Neural-network predictions for real and hypothetical materials (not calculations)

LuGaO3(0001) surface (R-3), from the bulk band edges; ML-hybrid DFT (HSE06); IP 7.0 eV
LaOS (201) with a TaAs2 (100) overlayer; ML-r²SCAN+rVV10 (remark: this method failed a lab check); ideal work of separation 1.3 J/m²